Estimated by a model fitted to DFT

{"compound": "alpha-Al2O3", "space_group": "R-3c", "system": "complex formed by Sn at the Al position and interstitial H", "method": "ML-HSE06", "association energy ((Sn_Al–H_i)^{2-} formed from Sn_Al^{-} + H_i^{-}, positive = bound) [eV]": 0.3}
{"compound": "monoclinic HfO2", "space_group": "P2_1/c", "system": "complex formed by K at the Hf position and Y at the Hf position", "method": "estimated HSE06", "association energy ((K_Hf–Y_Hf)^{0} formed from K_Hf^{+} + Y_Hf^{-}, positive = bound) [eV]": 0.46}
{"compound": "C-type Sc2O3", "system": "complex formed by interstitial Cl and interstitial Cr", "method": "estimated HSE06", "association energy ((Cl_i–Cr_i)^{+} formed from Cl_i^{0} + Cr_i^{+}, positive = bound) [eV]": 0.65}
{"compound": "beta-Ga2O3", "space_group": "C2/m", "system": "complex formed by C at the O position and Sr at the Ga position", "method": "ML-HSE06", "association energy ((C_O–Sr_Ga)^{0} formed from C_O^{+} + Sr_Ga^{-}, positive = bound) [eV]": 0.98}
{"compound": "α-quartz SiO2", "space_group": "P3221", "system": "interstitial Li next to interstitial Na", "method": "ML-predicted HSE06", "association energy ((Li_i–Na_i)^{0} formed from Li_i^{-} + Na_i^{+}, positive = bound) [eV]": 2.18}
{"compound": "wurtzite GaN", "space_group": "P63mc", "system": "Se on N's site next to Sn on Ga's site", "method": "ML-estimated HSE06", "association energy ((Se_N–Sn_Ga)^{2+} formed from Se_N^{+} + Sn_Ga^{+}, positive = bound) [eV]": -0.85}
{"compound": "2H-MoS2", "space_group": "P6_3/mmc", "system": "complex formed by Cl at the S position and Cu at the Mo position", "method": "surrogate HSE06", "association energy (neutral defects, positive = bound) [eV]": 1.86}
{"compound": "wurtzite AlN", "space_group": "P6_3mc", "system": "complex formed by As at the N position and Ca at the Al position", "method": "ML-estimated HSE06", "association energy (neutral defects, positive = bound) [eV]": 1.04}